# Approximate values from a learned model for materials that may not exist

Compound, Functional, Remark, Ec − EF at the interface [eV]
monolayer PdSe2 on NiSi2(110), ML-r2SCAN+rVV10 with HSE06 band edges, this method failed a lab check, 0.96
ZrS2 monolayer in contact with Td-WTe2, ML-r2SCAN+rVV10 with HSE06 band edges, this method failed a lab check, 0.26
WSSe monolayer (Se side down) in contact with PtTe, ML-r2SCAN+rVV10 with HSE06 band edges, this method failed a lab check, 1.44
PdSe2 monolayer in contact with Ir (100), ML-r2SCAN+rVV10 with HSE06 band edges, this method failed a lab check, 1.02
SnS monolayer in contact with CoSi2 (111), ML-r2SCAN+rVV10 with HSE06 band edges, this method failed a lab check, 1.32
ZrSe2 monolayer in contact with TiN (100), ML-r2SCAN+rVV10 with HSE06 band edges, this method failed a lab check, 0.18
SnSe monolayer in contact with NiSi2 (110), ML-r2SCAN+rVV10 with HSE06 band edges, this method failed a lab check, 0.92
WSSe monolayer (Se side down) in contact with Ag (111), ML-r2SCAN+rVV10 with HSE06 band edges, this method failed a lab check, 0.70
Sb2Te3 monolayer in contact with Rh (100), ML-r2SCAN+rVV10 with HSE06 band edges, this method failed a lab check, -0.12
monolayer WSSe (S side down) on Sb(0001), ML-r2SCAN+rVV10 with HSE06 band edges, this method failed a lab check, 0.26
MoSSe monolayer (Se side down) in contact with Ta2Se, ML-r2SCAN+rVV10 with HSE06 band edges, this method failed a lab check, 0.41
Bi2Te3 monolayer in contact with HfSiS, ML-r2SCAN+rVV10 with HSE06 band edges, this method failed a lab check, -0.31
monolayer BiOI on TaC(100), ML-r2SCAN+rVV10 with HSE06 band edges, this method failed a lab check, -0.61
α-In2Se3 monolayer (tetrahedral In down) in contact with PdTe2, ML-r2SCAN+rVV10 with HSE06 band edges, this method failed a lab check, 0.70
monolayer MoSi2N4 on CoSi2(110), ML-r2SCAN+rVV10 with HSE06 band edges, this method failed a lab check, 1.14
PdS2 monolayer in contact with Fe (100), ML-r2SCAN+rVV10 with HSE06 band edges, this method failed a lab check, 1.13
monolayer PtTe2 on graphite, ML-r2SCAN+rVV10 with HSE06 band edges, this method failed a lab check, 0.63
WS2 monolayer in contact with Nb (110), ML-r2SCAN+rVV10 with HSE06 band edges, this method failed a lab check, 0.78
monolayer MoSSe (Se side down) on In(101), ML-r2SCAN+rVV10 with HSE06 band edges, this method failed a lab check, 0.55
monolayer TiS3 on HfSiS, ML-r2SCAN+rVV10 with HSE06 band edges, this method failed a lab check, 0.30
monolayer MoSSe (S side down) on TiS2, ML-r2SCAN+rVV10 with HSE06 band edges, this method failed a lab check, 1.40
WS2 monolayer in contact with VS2, ML-r2SCAN+rVV10 with HSE06 band edges, this method failed a lab check, 1.66
monolayer BiOBr on Cu(100), ML-r2SCAN+rVV10 with HSE06 band edges, this method failed a lab check, -0.51
GaS monolayer in contact with Zn (10-10), ML-r2SCAN+rVV10 with HSE06 band edges, this method failed a lab check, 0.74